Machine-learning estimates, not calculations

With surrogate r2SCAN+rVV10, we obtain for P63mc GaN(10-10) on P212121 GeF2(101) a work of separation of 1.24 J/m².

With surrogate r2SCAN+rVV10, we obtain for the Nb3Sn(111)/cubic La(111) interface a work of separation of 2.73 J/m².

Calculations on P63/mmc MoSe2(0001) on P4/nmm PbBrF(001) with surrogate r2SCAN+rVV10 yield a work of separation of 0.24 J/m².

With surrogate r2SCAN+rVV10, we obtain for the Mn2Au(001)/ZrTe2(0001) interface a work of separation of 1.3 J/m².

Calculations on the Nb5B6(010)/trigonal SiO2(10-10) interface with surrogate r2SCAN+rVV10 (remark: this method failed a lab check: work of separation) yield a work of separation of 3.54 J/m².

Calculations on the Nb5Te4(100)/ZnGeN2(010) interface with surrogate r2SCAN+rVV10 (remark: this method failed a lab check: work of separation) yield a work of separation of 0.38 J/m².

With surrogate r2SCAN+rVV10, we obtain for the CrN(100)/Cu2ZnSnSe4(001) interface a work of separation of 1.07 J/m².

Calculations on the PtSb(10-11)/Ni3C(01-12) interface with surrogate r2SCAN+rVV10 yield a work of separation of 3.07 J/m².

With surrogate r2SCAN+rVV10, we obtain for P4/nmm LaSF(101) on Fddd Sc2Te3(001) a work of separation of 0.67 J/m².

Calculations on the K2SO4(001)/SrTa2O6(100) interface with surrogate r2SCAN+rVV10 yield a work of separation of 0.84 J/m².

Calculations on Zn(0001) bonded to V-terminated SrVO3(001) with surrogate r2SCAN+rVV10 (remark: this method has passed no lab check, and failed one on pairs that react) yield a work of separation of 0.82 J/m².

With surrogate r2SCAN+rVV10, we obtain for the ZnGeP2(101)/monoclinic Al2O3(100) interface a work of separation of 0.35 J/m².

Calculations on the TiO(20-1)/CuAlTe2(001) interface with surrogate r2SCAN+rVV10 (remark: this method failed a lab check: work of separation) yield a work of separation of 1.21 J/m².

With surrogate r2SCAN+rVV10, we obtain for the LiTl(110)/ScGe2(021) interface a work of separation of 1.39 J/m².

With surrogate r2SCAN+rVV10, we obtain for the Tm(0001)/MoP2(010) interface a work of separation of 3.49 J/m².

With surrogate r2SCAN+rVV10, we obtain for the Ir(110)/VP(10-10) interface a work of separation of 4.32 J/m².

With surrogate r2SCAN+rVV10, we obtain for the ScB2(0001)/CaZnF4(101) interface (remark: this method failed a lab check: work of separation) a work of separation of 2.95 J/m².

Calculations on the V3Sn(111)/CaO2H2(0001) interface with surrogate r2SCAN+rVV10 (remark: this method failed a lab check: work of separation) yield a work of separation of 0.9 J/m².

Calculations on Zn(0001) bonded to TiAl-terminated Ti3AlN(111) with surrogate r2SCAN+rVV10 (remark: this method has passed no lab check, and failed one on pairs that react) yield a work of separation of 2.78 J/m².

Calculations on the hexagonal BN(0001)/Zr3GeO8(001) interface with surrogate r2SCAN+rVV10 yield a work of separation of 0.39 J/m².

Calculations on P4/mmm TiAl(001) on R-3m Sb(0001) with surrogate r2SCAN+rVV10 yield a work of separation of 2.27 J/m².

With surrogate r2SCAN+rVV10, we obtain for Cmcm YGe3(021) on F-43m ZnSe(110) (remark: this method failed a lab check: work of separation) a work of separation of 0.84 J/m².

Calculations on the Ti3O(0001)/Pd(100) interface with surrogate r2SCAN+rVV10 yield a work of separation of 5.77 J/m².

With surrogate r2SCAN+rVV10, we obtain for the Pt(110)/Bi2OS2(001) interface (remark: this method failed a lab check: work of separation) a work of separation of 1.88 J/m².